Machine-learning estimates, not calculations

ZrSiO4 (space group I41/amd), migration of interstitial C, zircon-type, charge +2 by ML-predicted r2SCAN => long-range migration barrier 1.63 eV
Cu2O, P atom at an interstitial site carrying total charge +1, cuprite by surrogate HSE06 => migration barrier 0.89 eV
wurtzite AlN, complex of Re replacing an Al atom and interstitial N by estimated HSE06 (remark: shallow levels aren't counted) => ε(-1/-2) − E_V 4.84 eV
α-quartz SiO2, Be-on-Si substitution immediately neighbouring Zn on the Si sublattice by ML-estimated HSE06 => neutral-state association energy 2.08 eV
rutile GeO2, first-neighbour pair formed by S on the O sublattice and one Li atom in place of a host Ge atom by ML-predicted HSE06 (remark: shallow levels aren't counted) => (+2/+1) level measured from the valence band maximum 1.46 eV
HfZrO4 (space group Pc), Ga on Hf's site next to Re on Hf's site, an ordered alloy by ML-HSE06 => binding energy (attraction positive) for Ga_Hf(-1) + Re_Hf(+1) → Ga_Hf–Re_Hf(0) 0.27 eV
hexagonal La2O3, Fe on La's site next to Mo on La's site by ML-predicted HSE06 => reaction energy gain for Fe_La(+1) + Mo_La(+3) → Fe_La–Mo_La(+4) 0.12 eV
HfSiO4 (space group I41/amd), first-neighbour pair formed by a single N atom replacing O and Mg substituting for Si by ML-estimated HSE06 => charge-conserving binding energy for Mg_Si(-2) + N_O(-1) → Mg_Si–N_O(-3) -1.54 eV
3C-SiC (space group F-43m), one Te atom in place of a host Si atom next to P substituting for C by ML-estimated HSE06 (remark: shallow levels aren't counted) => +3/+2 level relative to the VBM 1.71 eV
BAs, interstitial Mn carrying total charge +2, zinc-blende by estimated r2SCAN => migration energy 1.95 eV
zinc-blende GaAs, nearest-neighbor pair of sodium at a gallium site and carbon substituting for arsenic by ML-predicted HSE06 => charge-conserving binding energy for C_As(-1) + Na_Ga(-1) → C_As–Na_Ga(-2) 0.09 eV
rhombohedral LaAlO3, Ga on O's site next to a vacancy of Al by surrogate HSE06 => binding energy (attraction positive) for Ga_O(+1) + v_Al(-3) → Ga_O–v_Al(-2) 2.5 eV
Si2N2O, Mo(i) carrying total charge 0, orthorhombic by ML-HSE06 => kinetic barrier to long-range diffusion 0.55 eV
h-BN, complex of a single Y atom replacing B and a single Li interstitial at nearest-neighbour separation by ML-HSE06 (remark: shallow levels aren't counted) => thermodynamic +1/0 level above the valence band 4.1 eV
α-Al2O3, F on O's site next to K on Al's site by surrogate HSE06 (remark: shallow levels aren't counted) => 0/-1 ionization level above the VBM 1.53 eV
bixbyite Sc2O3, Hf_int in charge state +4 by ML-estimated r2SCAN => migration barrier 2.17 eV
wurtzite GaN, I_N-Mo_Ga complex by ML-predicted HSE06 => pair binding energy for a Fermi level at mid-gap -0.24 eV
zinc-blende InP, Ti on In's site next to interstitial Cu by ML-HSE06 => stabilization energy of the pair in Ti_In(0) + Cu_i(+1) → Ti_In–Cu_i(+1) 0.16 eV
monoclinic ZrO2, nickel in place of one zirconium atom paired with an extra, interstitial fluorine atom by ML-estimated HSE06 => binding energy of the neutral pair 0.99 eV
β-Ga2O3 (space group C2/m), B_Ga-Hf_Ga pair by estimated HSE06 => binding energy of the neutral pair 0.19 eV
2H-WSe2, one B atom in place of a host W atom and the N-on-Se substitution side by side by ML-predicted HSE06 => energy lowering upon pairing, B_W(-1) + N_Se(-1) → B_W–N_Se(-2) -0.55 eV
polar orthorhombic HfO2 (space group Pca21), complex of an interstitial Na atom and the N interstitial at nearest-neighbour separation by estimated HSE06 (remark: shallow levels aren't counted) => transition level for +3/+2 relative to the VBM 1.73 eV
ZnO (space group P63mc), Ru in interstitial configuration carrying total charge +3, wurtzite by ML-predicted r2SCAN => long-range migration barrier 1.27 eV
germanium, N interstitial next to interstitial H by surrogate HSE06 => binding energy (positive if they attract) (between neutral defects) 2.36 eV